ML-r2SCAN meta-GGA predicts that Pd and Ta on each other's sites in Pd₈Ta (I4/mmm, tetragonal) (charge: 0) has a formation energy of a pair of neighbouring anti-site defects of 1.45 eV.

ML-r2SCAN meta-GGA predicts that Ga and Zn on each other's sites in GaZnY (P6₃/mmc, hexagonal) (charge: 0) has a formation energy of a pair of neighbouring anti-site defects of 0.21 eV.

ML-r2SCAN meta-GGA gives Ge and Fe on each other's sites in Fe₅Ge₂ (C2/m, monoclinic) (charge: 0) a formation energy of a pair of neighbouring anti-site defects of 1.18 eV.

ML-r2SCAN meta-GGA predicts that Ba and Pr on each other's sites in PrBa₂SbO₆ (Cmc2₁, orthorhombic) (charge: 0) has a formation energy of a pair of neighbouring anti-site defects of 1.58 eV.

ML-r2SCAN+rVV10 predicts that La and Si on each other's sites in Mg₃La₂SiP₆ (Pnma, orthorhombic) (charge: 0) has a formation energy of a pair of neighbouring anti-site defects of 3.47 eV.

ML-r2SCAN+rVV10 gives Bi and Sn on each other's sites in Bi₂SnTe₄ (R3̄m, rhombohedral) (charge: 0) a formation energy of a pair of neighbouring anti-site defects of 0.04 eV.

ML-r2SCAN meta-GGA gives Be and Zn on each other's sites in Zn₁₅Be (P6̄m2, hexagonal) (charge: 0) a formation energy of a pair of neighbouring anti-site defects of -0.13 eV.

ML-r2SCAN meta-GGA predicts that Cr and Hf on each other's sites in Cr₅HfN₃ (P2₁/m, monoclinic) (charge: 0) has a formation energy of a pair of neighbouring anti-site defects of 1.76 eV.